crystal & space group & system & functional & result \\
\hline
Pr2Be2SnO7 & P-421m & - & ML-r²SCAN & αh 6.7 \\
LaSbF8 & P21/m, monoclinic & at T = 300 K & ML-r²SCAN & isochoric volumetric heat capacity 2.28 MJ/(m³ K) \\
arsenic pentaselenide (As2Se5) & P21/c, monoclinic & (100) facet, from the bulk band edges & ML-r²SCAN+rVV10 & electron affinity 4.20 eV \\
MgLaBa2 & P4mm, tetragonal & - & ML-r²SCAN & net magnetic moment μ 0.004 μB per atom \\
Zr2VNi & P4/mmm & - & ML-r²SCAN & DOS at the Fermi level 0.83 per eV per atom \\
Ir2Ga3Zn4O5 & P2/m, monoclinic & - & ML-r²SCAN & spin polarization at EF 6 % \\
PtNi6Co2 & R3m, rhombohedral & - & ML-r²SCAN & transport spin polarization 53 % \\
IrCuB & P21/m, monoclinic & - & ML-r²SCAN & largest intraband plasma frequency 6.08 eV \\
C20H8F12N2O8Ru2 & P-1, triclinic & - & ML-r²SCAN & band gap Eg neglecting spin-orbit coupling (r2SCAN) 1.52 eV \\
GaMgSbSe & R3m, rhombohedral & (10-11) facet, from the bulk band edges & ML-HSE & electron affinity 3.67 eV \\
MgTeP3IrS9O4 & Pc, monoclinic & - & ML-r²SCAN & electron-polaron mass m_pol 3.45 m_0 \\
IrAl15Te16 & I-43m, cubic & - & ML-r²SCAN+rVV10 & lowest energy among non-FM spin configurations, referenced to FM -1 meV per magnetic atom \\
Sr7H12F2 & P-6, hexagonal & - & ML-r²SCAN & mdh* 9.2 m_0 \\
CaSnF4 & P-1 & - & ML-r²SCAN+U & E_form (SOC) -3.29 eV atom⁻¹ \\
Ni3CoCeSrSb4 & Imm2, orthorhombic & - & ML-r²SCAN & lowest energy among non-FM spin configurations, referenced to FM -6 meV per magnetic atom \\
Mo3Ni3B4 & Amm2, orthorhombic & - & ML-r²SCAN & bulk modulus (K) 300 GPa \\